Learned estimates of DFT results for real and hypothetical materials (not simulated directly):

Within ML-DFT-r2SCAN, tetragonal manganese hafnium sulfide (Mn2HfS4) [No. 91] is found to have a predicted lowest direct bandgap of 0.70 eV.
Within ML-HSE06+D3, trigonal Tl2O (thallium(I) oxide) [No. 157] is found to have a predicted lowest direct bandgap of 1.49 eV.
Within ML-r²SCAN+U, monoclinic C2CoN2O2 [No. 12] is found to have a predicted lowest direct bandgap of 2.56 eV.
triclinic FNa5O4 [No. 1] was studied in ML-DFT-r2SCAN, where its predicted lowest direct bandgap equals 2.41 eV.
monoclinic cesium potassium indium iodide (Cs2KInI6) [No. 6] was studied in ML-r²SCAN+rVV10, where its predicted lowest direct bandgap equals 1.91 eV.
orthorhombic bismuth thallium niobium oxide (Bi2TlNbO7) [No. 74] was studied in ML-DFT-HSE06, where its predicted lowest direct bandgap equals 2.35 eV.
Within ML-DFT-r2SCAN, hexagonal Sr2TiO4 (strontium orthotitanate) [No. 180] is found to have a predicted lowest direct bandgap of 4.10 eV.
tetragonal RbSbF6 (rubidium hexafluoroantimonate) [No. 132] was studied in ML-DFT-HSE06, where its predicted lowest direct bandgap equals 7.66 eV.
Within ML-DFT-HSE06, trigonal CaHSbZn [No. 156] is found to have a predicted lowest direct bandgap of 2.27 eV.
Mg7Be2O9 [C2/m] was studied in ML-DFT-HSE06, where its predicted lowest direct bandgap equals 6.92 eV.
Within ML-r²SCAN+U, hexagonal titanium beryllium ruthenium oxide (Ti6BeRu2O9) [No. 189] is found to have a predicted lowest direct bandgap of 0.64 eV.
Within ML-DFT-r2SCAN, Cs2TlICl2 [I41/amd] is found to have a predicted lowest direct bandgap of 3.67 eV.
Within ML-DFT-HSE06, triclinic cesium strontium mercury fluoride (Cs7Sr4Hg2F19) [No. 2] is found to have a predicted lowest direct bandgap of 5.35 eV.
Hf15WO6N18 [P21] was studied in ML-DFT-r2SCAN, where its predicted lowest direct bandgap equals 2.06 eV.
monoclinic O6Ra3Sb2 [No. 12] was studied in ML-DFT-r2SCAN, where its predicted lowest direct bandgap equals 1.42 eV.
triclinic C18H18F2N2O2 [No. 2] was studied in ML-DFT-HSE06, where its predicted lowest direct bandgap equals 4.02 eV.